TiCrGaC (P-3m1), (10-13) surface / ML-BEEF-vdW, on RPBE's structures / OH adsorption energy (BEEF-vdW): -1.57 eV
ScFe2Al3 (010) surface (Cmmm, no. 65) / ML-r2SCAN meta-GGA / r²SCAN adsorption energy of F: -2.03 eV
Sr4MgAlSiAs (10-1) surface (P21, no. 4) / ML-r2SCAN meta-GGA / r²SCAN adsorption energy of H: -0.52 eV
Ta7MoSi16 (P222), (001) surface / ML-RPBE / RPBE adsorption energy of N: -1.06 eV
L12 Au3Cu (111) surface / ML-r2SCAN meta-GGA / r²SCAN adsorption energy of C: 4.19 eV
Ti5C4N (C2/m), (100) surface / ML-RPBE / RPBE Ead(OH): 0.08 eV
Ba3Al2Ga4Ag2 (010) surface (Immm, no. 71) / ML-r2SCAN meta-GGA / r²SCAN adsorption energy of H: -0.38 eV
HfZr2Ga9 (111) surface (P4/mmm, no. 123) / ML-RPBE / RPBE adsorption energy of N: -0.09 eV
Ti8Zn2RuPt (100) surface (P4mm, no. 99) / ML-RPBE / RPBE Ead(CH3): -0.06 eV
Fe4CoZn2 (11-20) surface (R-3m, no. 166) / ML-r2SCAN meta-GGA / r²SCAN adsorption energy of N: -0.97 eV
Ag3TaTe4 (110) surface (P-43m, no. 215) / an ML model of the study of adsorption in HSE06+D4 (starting from r2SCAN+rVV10's structures) / adsorption energy of hydrogen from HSE06 with the D4 dispersion correction: 0.88 eV
Mg6Se3Hg2LiSb3Te6 (0001) surface (P3m1, no. 156) / ML-RPBE / RPBE adsorption energy of H: 0.81 eV
TaPtTe3 (R-3m), (11-23) surface / an ML model of the study of adsorption in HSE06+D4 (starting from r2SCAN+rVV10's structures) / adsorption energy of sulfur from HSE06 with the D4 dispersion correction: -0.03 eV
Gd3Pd7P4 (11-1) surface (C2/m, no. 12) / an ML model of the study of adsorption in HSE06 (starting from r2SCAN's structures) / CO adsorption energy (HSE06): -1.23 eV
Hg2SeS (010) surface (Pna21, no. 33) / ML-RPBE / RPBE Ead(OOH): 4.54 eV
YMg2As2 (10-12) surface (P-3m1, no. 164) / an ML model of the study of adsorption in HSE06 (starting from r2SCAN's structures) / OH adsorption energy (HSE06): -1.96 eV